Calculated results with some random noise added

crystal & space group & case & method & remark & result \\
\hline
wurtzite GaN & P63mc & F on N's site next to Sc on Ga's site & approximate HSE06 & - & binding energy (positive if they attract) (Fermi level at the valence band's top) 0.07 eV \\
Hf0.5Zr0.5O2 in hafnia's polar orthorhombic form, with Hf and Zr in alternate (001) planes & - & La_Zr-Sr_Hf pair & approximate HSE06 & the host may rearrange around La_Zr–Sr_Hf(+1) & ε(+1/0) − E_V 0.24 eV \\
monoclinic HfO2 & - & S on O's site next to Ti on Hf's site & approximate HSE06 & - & transition level above valence band (-1/-2) 5.38 eV \\
wurtzite AlN & P63mc & Ga on Al's site next to a vacancy of N & approximate HSE06 & - & binding energy (Fermi level at the valence band's top) 0.34 eV \\
α-SnO & P4/nmm & 1NN complex of the O vacancy with In occupying one Sn site & approximate HSE06 & - & reaction energy gain for In_Sn(-1) + v_O(+2) → In_Sn–v_O(+1) 1.01 eV \\
ZnO & P63mc & Fe interstitial in charge state +2, wurtzite, unpaired electrons: 4 & approximate HSE06 & - & rate-limiting migration barrier (within the (0 0 1) plane) 0.64 eV \\
4H-SiC & P63mc & extra, interstitial C atom beside a C_i interstitial & approximate HSE06 & - & fixed-charge binding energy for C_i(0) + C_i(0) → C_i–C_i(0) 5.13 eV \\
zinc-blende GaAs & - & Si on Ga's site next to Sn on Ga's site & approximate HSE06 & - & reaction energy gain for Si_Ga(+1) + Sn_Ga(+1) → Si_Ga–Sn_Ga(+2) -0.01 eV \\
Si2N2O & Cmc21 & N on O's site next to interstitial H & approximate HSE06 & - & fixed-charge binding energy for N_O(-1) + H_i(+1) → N_O–H_i(0) 3.03 eV \\
zircon-type HfSiO4 & - & first-neighbour pair formed by the V_O defect and the Si_Hf substitutional defect & approximate HSE06 & - & binding energy of the pair in charge state -2 1.32 eV \\
low quartz (SiO2) & - & nitrogen atom occupying an oxygen site & approximate HSE06 & - & ε(+1/0) measured down from the conduction band edge 6.88 eV \\
BN & - & O substituting N and migrating via a N vacancy [+2], zinc-blende & approximate HSE06 & The guest and the vacancy have formal charges of one sign, so they may repel, and be kept together only by the definition & activation energy for migration (in all three dimensions) 7.35 eV \\
InGaZnO4 & P2/m & N_O-V_Zn pair, an ordered alloy & approximate HSE06 & N_O–v_Zn(+2) can rearrange into a lower defect; the host may rearrange around N_O–v_Zn(+2); N_O–v_Zn can rearrange into a lower defect; N_O(+4) may not be converged & binding energy associated with N_O(+4) + v_Zn(-2) → N_O–v_Zn(+2) 4.75 eV \\
β-Ga2O3 & C2/m & Fe on Ga's site next to N on O's site & approximate HSE06 & the host may rearrange around Fe_Ga–N_O(+4); Fe_Ga–N_O(+4) may not be converged; Fe_Ga–N_O(+2) has rearranged away from the named sites; the host may rearrange around Fe_Ga–N_O(+2) & ε(+4/+2) − E_V 0.9 eV \\
rock-salt MgO & - & Sc at a site normally held by Mg immediately neighbouring the N-on-O substitution & approximate HSE06 & - & stabilization energy of the pair in N_O(-1) + Sc_Mg(+1) → N_O–Sc_Mg(0) 1.06 eV \\